Surrogate-model predictions

At the estimated HSE06 level, substitutional Nb on the Zn sublattice beside F substituting for O in wurtzite ZnO shows a defect-pair binding energy for F_O(+1) + Nb_Zn(+2) → F_O–Nb_Zn(+3) of -1.13 eV.

According to ML-HSE06, a complex of Se replacing an O atom and Ti at a Hf site in HfO2 in Pca21 has a binding energy (positive if they attract) (between neutral defects) of 0.79 eV.